# Neural-network predictions for possibly hypothetical materials

Compound; Space group; Method; Result
indium bismuth oxide (InBiO3); P-31c; ML-HSE06; ion-clamped dielectric constant 4.9
potassium aluminum iron oxide (K2AlFeO8); P1; ML-r²SCAN+U and HSE06; ion-clamped dielectric constant 2.6
C19H14Cl2O3; P21; ML-HSE06; ion-clamped dielectric constant 2.9
Rb2MgBe2Sn2H12; R-3m; ML-r2SCAN; r2SCAN electronic dielectric constant 3.4
BaTa2O3(SbO4)2; R-3m; ML-HSE06; ion-clamped dielectric constant 3.6
KCu2VS4; Ama2; ML-r²SCAN and r²SCAN+rVV10; ion-clamped dielectric constant 5.7
LiNd3GeS7; P63; ML-HSE06; ion-clamped dielectric constant 6.2
strontium niobium oxide (Sr2Nb2O7); P-1; ML-r2SCAN; ion-clamped dielectric constant 3.3
Rb4Y2PaWSe10; P222; ML-r²SCAN and r²SCAN+rVV10; ion-clamped dielectric constant 6.3
Sr9Y7ZnSi7BiN22; Cc; ML-r2SCAN; r2SCAN electronic dielectric constant 5.8
lanthanum gallium telluride (LaGaTe2); P41212; ML-r2SCAN; r2SCAN electronic dielectric constant 14
C10H11F3O2S; P21; ML-r2SCAN; ion-clamped dielectric constant 2.5